Output of a DFT surrogate for real and hypothetical materials

According to ML-r2SCAN+rVV10 with HSE06 band edges, the Ta(100)–1L-SnS2 interface (remark: this method failed a lab check) has an electron barrier of 0.7 eV. At the ML-r2SCAN+rVV10 level, amorphous C70Si30 oxide (remark: a learned potential made the glass) shows a Young's modulus of 39 GPa. At the ML-HSE06 + SOC level, the junction between Zn0.75Mg0.25Se and AlAs, coherently strained to (110)-oriented GaAs (remark: this method failed a lab check) shows an electron barrier from the first layer into the second of 0.1 eV. At the ML-r2SCAN+rVV10 with HSE06 band edges level, SiS2(100)/tetragonal GeO2(110) shows a valence offset (film less substrate) of 2.4 eV. At the ML-DFT-r2SCAN level, a single platinum impurity atom in fcc Rh shows a heat of solution from its element of -0.1 eV. At the ML-DFT-r2SCAN level, non-crystalline Ta2O5–MgO (69.5 mol% Ta2O5, 30.5 mol% MgO) (remark: a learned potential made the glass) shows a static dielectric constant of 18. At the ML-DFT-r2SCAN level, the Sb_Pb–Pb_Sb double antisite in Dy4PbSb3 (space group Pm-3m, #221) (charge: 0) shows an energy to exchange two nearby atoms of 0.1 eV. According to ML-r2SCAN+rVV10 with HSE06 band edges, P63/mmc Zr2N2S(0001) on I-42d CuGaS2(110) has a valence offset (film less substrate) of -0.5 eV.